Estimates, from a fitted model

Columns: ML-estimated elastic constant C11 [GPa]; ML-estimated Knoop hardness [gigapascals]
AlP0.99O0.01: 130, 7.3
Ti2Dy2Cd9S10Se6: 76, 2.01
Ba2H6S5: 30, 1.13
LiMnF3: 130, 1.85
SrZn2Sn2O7: 250, 8.5
Co23P6: 270, 6.0
Li6MoO6: 140, 4.25
EuTi0.6Nb0.4O3: 300, 9.8